Properties predicted by machine learning for known or invented materials (not calculations)

We ran ML-DFT-r2SCAN on PtIr4Ca2B4 in No. 69 and found that its AU is 0.36.

We ran ML-DFT-r2SCAN on ErPtMn in Pnma and found that its AU is 0.58.

We ran ML-DFT-r2SCAN on Ba2SiAg in No. 13 and found that its AU is 1.17.

We ran ML-DFT-r2SCAN on GaAg2Sr2 in No. 38 and found that its AU is 0.84.

We ran ML-r2SCAN+U on WMnCd2O6 in No. 14 and found that its AU is 0.187.

When Ba2SiGe2As4Au7 in No. 187 is calculated with ML-r2SCAN+rVV10, the AU is 0.79.

When CoTaNb4 in No. 164 is calculated with ML-DFT-r2SCAN, the AU is 0.167.

We ran ML-DFT-r2SCAN on Zn9Ir2Sr in No. 141 and found that its AU is 0.32.